Provenance: each value below was estimated by a machine-learned model emulating the named method, and none was calculated or measured. Some random noise has been added.

Result for TiN(001) on Al2O3(0001) (corundum structure) with 9.2e14 atoms/cm² of C trapped beneath the film (remark: not checked against measurements), estimated DFT (r2SCAN) level, film-substrate work of separation (including relaxation, with the impurity remaining on the surface where it is more stable): 0.7 J/m².
With exchange and correlation described by estimated r²SCAN+rVV10, the work of separation for the Os(0001)/Nb2O5(111) (B-type pentoxide type) junction incorporating H at an areal density of 4.0 nm^-2 (remark: this method failed a lab check: a work of adhesion's change between two substrates) is 1.58 J/m².
Our estimated hybrid DFT (HSE06) estimate of the pairing energy for neutral pair from neutral constituents (positive means attraction) for the Co_Si-Crᵢ associate in 3C-carborundum is 3.75 eV.
System: one Zn atom in an interstitial position at the SiGe(110) face beneath a layer of Li (remark: an idealized interface); functional: estimated DFT (r2SCAN); segregation energy (dopant energy at the best interface site minus that inside the semiconductor): -1.6 eV.
The short answer is that the estimated hybrid DFT (HSE06) cluster binding energy (isolated neutral vacancy and dopants minus the neutral cluster) for the vacancy-dopant cluster ZnSi3V in diamond-cubic Ge (Fd-3m) is 1.3 eV.
Note that the estimated DFT (r2SCAN) relaxed work of separation (cost per unit area of detaching the film, with the impurity on the more favourable face) for the Os(0001)/PbF2(110) (fluorite type) junction incorporating 5.1 O atoms per square nanometre (remark: not checked against measurements) is 0.1 J/m².
The film-substrate work of separation (including relaxation, with the impurity remaining on the surface where it is more stable) obtained with estimated DFT (r2SCAN) for the Cu(001)-on-SiO2(101) (α-cristobalite structure) interface carrying 2.4 atoms of H per square nanometre (remark: not checked against measurements) is 0.1 J/m².
Going by estimated hybrid DFT (HSE06), the neutral-interstitial binding energy for diamond-cubic Ge containing interstitial S attached to the dopant-decorated vacancy P4V should be 1.8 eV.
For the interstitial binding energy (relative to the existing neutral cluster and a distant neutral interstitial, positive if bound) of the dopant-decorated vacancy Bi4V in diamond-cubic germanium after capturing a single Ag interstitial, estimated hybrid DFT (HSE06) yields 0.7 eV.
The estimated hybrid DFT (HSE06) data give the binding energy E_b (positive = bound) for neutral defects for a Ta dopant on a Ge site adjacent to a missing Ge atom in zinc-blende SiGe (atomically ordered alloy) as 2.8 eV.
With estimated hybrid DFT (HSE06), the association energy (energy released on pairing) for neutral pair from neutral constituents for Ga on Si's site next to Mg on Si's site in diamond cubic Si (Fd-3m) is about 0.8 eV.
With the estimated DFT (r2SCAN) functional, the relaxed work of adhesion for an overlayer of CuZn(110) on GaN(10-10) (wurtzite type) with an amount of N equivalent to 0.56 ML at the buried interface (remark: not checked against measurements) works out to 1.0 J/m².
